The numbers that follow are not calculations or measurements: all are machine-learned estimates of what the specified method would give. Some random noise has been added.

System: the (Si_O + Cr_Ce) complex in ceria (CeO₂) (Fm3̄m, #225); functional: surrogate HSE06 hybrid DFT; complex binding energy (positive if bound) for neutral defects: 3.7 eV.
The surrogate r2SCAN meta-GGA data give the separation energy per unit area (after relaxation, impurity kept on the side that minimizes the energy) for the Ta(110)/molybdenum disilicide-structured MoSi2(001) boundary decorated with a sheet density of 6.5e14 F atoms per cm² (remark: not checked against measurements) as 0.9 J/m².
Note on RhIn (relaxed from COD 1539275) on Si(100) with the Li interstitial at the interface (remark: an idealized interface): segregation energy (dopant energy at the best interface site minus that inside the semiconductor) with surrogate r2SCAN meta-GGA is about -1.2 eV.
For the segregation energy (energy change on moving the dopant from inside the semiconductor to its most stable interface site) of a single Al atom replacing Si at the junction of HfC and SiGe(100) (remark: an idealized interface), surrogate r2SCAN meta-GGA yields about -0.7 eV.
This section concerns Ag on Ga's site next to interstitial Na in wurtzite GaN (P63mc), whose binding energy (positive if they attract) (between neutral defects) in surrogate HSE06 hybrid DFT is 3.2 eV.
In surrogate r2SCAN meta-GGA, the interfacial work of separation associated with the Rh(001)/spinel-structured ZnAl2O4(001) boundary decorated with H at an areal density of 9.2 nm^-2 (remark: not checked against measurements) is 0.7 J/m².
Surrogate HSE06 hybrid DFT puts the pair binding energy for an extra Ti atom on the monolayer with the In-on-W substitution as its nearest neighbour in 1L-WS2 (remark: all defects neutral) at 2.8 eV.
The interstitial detachment energy (cost of moving the added interstitial far from the cluster, all species neutral) for a vacancy decorated with one Al on adjacent substitutional sites in diamond-cubic Ge (Fd-3m) after capturing B at an interstitial site, according to surrogate HSE06 hybrid DFT, is about 5.20 eV.
For a system consisting of the Ni_i defect in the interfacial region of FeB4/Si(110) (remark: an idealized interface), the surrogate r2SCAN meta-GGA best-site segregation energy is -1.63 eV.
For the Ta_i defect at the interface of Os on Si(110) (remark: an idealized interface), the surrogate r2SCAN meta-GGA segregation energy (best interface site versus semiconductor bulk, negative values favour pile-up) is -2.4 eV.
Method: surrogate HSE06 hybrid DFT; property: association energy (neutral pair from neutral constituents, positive means attraction); structure: an interstitial vanadium atom neighboring Bi replacing Zr in zircon-type ZrSiO4; value: 2.6 eV.
In the surrogate HSE06 hybrid DFT description of the Co–Ca complex (Co_Si–Ca_Si) in zinc-blende SiGe (F-43m, chemically ordered alloy), the binding energy for neutral pair from neutral constituents (positive if bound) is 0.9 eV.
